Q: What does ML-r²SCAN+rVV10 give for amorphous La13.7Ti13.1Ta7.6O65.6 (remark: a learned potential made the glass)?
A: The per-atom formation energy is -3.5 eV per atom.

Task: estimate the ML-r²SCAN+rVV10 result for amorphous Mo51Hf49 oxide (remark: a learned potential made the glass).
Answer: per-atom formation energy -2.9 eV per atom

Task: estimate the ML-r²SCAN+rVV10 result for amorphous Al17.2Ti11.4Zr5.1Bi2.9O63.3 (remark: a learned potential made the glass).
Answer: per-atom formation energy -3.2 eV per atom

Task: estimate the ML-r2SCAN meta-GGA result for amorphous molybdenum-zirconium-zinc (79 at.% Mo, 17 at.% Zr and 4 at.% Zn) (remark: a learned potential made the glass).
Answer: per-atom formation energy 0.3 eV per atom

Q: What does ML-r²SCAN+rVV10 give for amorphous B81H19 at 2.201 g/cm³ (remark: a learned potential made the glass)?
A: The per-atom formation energy is 0.2 eV per atom.

Q: What does ML-r²SCAN+rVV10 give for amorphous silicon-carbon-nitrogen-oxygen (31 at.% Si, 42 at.% C, 18 at.% N and 9 at.% O, density 2.655 g/cm³) (remark: a learned potential made the glass)?
A: The per-atom formation energy is -0.4 eV per atom.

Q: What does ML-r²SCAN+rVV10 give for amorphous Si28.9Y11.3O29.9N29.9 (remark: a learned potential made the glass)?
A: The per-atom formation energy is -2.2 eV per atom.

Q: What does ML-r²SCAN+rVV10 give for amorphous Si30.8Y9Ca1.2O24.2N34.8 (remark: a learned potential made the glass)?
A: The per-atom formation energy is -2.0 eV per atom.

Task: estimate the ML-r2SCAN meta-GGA result for amorphous nickel-zirconium-tungsten-phosphorus (74 at.% Ni, 14 at.% Zr, 2 at.% W and 10 at.% P) (remark: a learned potential made the glass).
Answer: per-atom formation energy -0.3 eV per atom

Task: estimate the ML-r²SCAN+rVV10 result for amorphous B16.2Al13.6Zn12.8O57.4 (remark: a learned potential made the glass).
Answer: per-atom formation energy -2.5 eV per atom

Task: estimate the ML-r2SCAN meta-GGA result for amorphous W50Al34Ni16 (remark: a learned potential made the glass).
Answer: per-atom formation energy 0.1 eV per atom

Q: What does ML-r²SCAN+rVV10 give for amorphous Si20Se69Te11 (remark: a learned potential made the glass)?
A: The per-atom formation energy is -0.2 eV per atom.

Task: estimate the ML-r²SCAN+rVV10 result for amorphous boron-carbon (26 at.% B and 74 at.% C, density 2.504 g/cm³) (remark: a learned potential made the glass).
Answer: per-atom formation energy 0.5 eV per atom

Task: estimate the ML-r²SCAN+rVV10 result for amorphous arsenic-selenium-sulfur (4 at.% As, 33 at.% Se and 63 at.% S) (remark: a learned potential made the glass).
Answer: per-atom formation energy 0.1 eV per atom

Q: What does ML-r²SCAN+rVV10 give for amorphous Sb16Ti20Se64 (remark: a learned potential made the glass)?
A: The per-atom formation energy is -0.7 eV per atom.

Q: What does ML-r²SCAN+rVV10 give for amorphous Si49H51 at 2.209 g/cm³ (remark: a learned potential made the glass)?
A: The per-atom formation energy is 0.2 eV per atom.